Rough figures, taken from calculations and perturbed at random

When Sn on Si's site next to a vacancy of Si in diamond cubic Si (space group Fd-3m) is calculated with approximate HSE06 (remark: the host may rearrange around v_Si(-2)), the binding energy of the complex formed via Sn_Si(0) + v_Si(-2) → Sn_Si–v_Si(-2) is 1.23 eV.
When a nearest-neighbor pair of a N atom occupying an O site and a Ge_Al substitution in α-Al2O3 is calculated with approximate HSE06, the binding energy (positive if they attract) (Ge_Al(-1) + N_O(-1) → Ge_Al–N_O(-2)) is -0.45 eV.